{"formula": "Nd2NiIn intermetallic", "sg": "No. 15", "xc": "ML-r2SCAN", "remark": "4f levels left out", "estimated energy band gap [eV]": 0.00}
{"formula": "PrRhPb intermetallic", "sg": "No. 160", "xc": "ML-HSE06", "remark": "4f levels left out", "estimated energy band gap [eV]": 0.00}
{"formula": "(130)-oriented PtRuSb8F24 surface", "sg": "No. 35", "xc": "ML-r²SCAN+rVV10", "specific surface energy [J/m2]": 0.28}
{"formula": "GaAs/GaAsSb (Sb content 50%) heterostructure on GaAs(001)", "xc": "ML-HSE06 with spin–orbit coupling", "remark": "this method failed a lab check", "hole barrier from the first layer into the second layer [eV]": -0.65}
{"formula": "yttrium gallium nitride (Y2GaN)", "sg": "No. 63", "case": "(010) facet", "xc": "ML-r2SCAN", "workfunction [eV]": 3.87}
{"formula": "Cu4SiP8", "sg": "I41/a", "case": "Pd on P's site", "xc": "ML-r²SCAN with HSE06 band edges", "remark": "further charges may be stable", "E(0/+) - E_VBM [eV]": 0.55}
{"formula": "CuTe(001) contact to AgCu2PS4(110)", "xc": "ML-r²SCAN+rVV10 with HSE06 band edges", "remark": "this method failed a lab check", "Ec − EF at the interface [eV]": 1.78}
{"formula": "NdHg(110) contact to ScVO4(101)", "xc": "ML-r²SCAN+rVV10 with HSE06 band edges", "remark": "this method failed a lab check; 4f levels left out", "Ec − EF at the interface [eV]": 0.26}